Machine-learning estimates, not calculations

At the ML-HSE06 level, the B_Al-Ni_Al pair in wurtzite AlN shows a reaction energy gain for B_Al(0) + Ni_Al(-2) → B_Al–Ni_Al(-2) of 0.27 eV.

At the ML-HSE06 level, the Al vacancy beside Nb on the Al site in theta-Al2O3 (C2/m) shows an energy gain upon Nb_Al(+2) + v_Al(0) → Nb_Al–v_Al(+2) of 0.4 eV.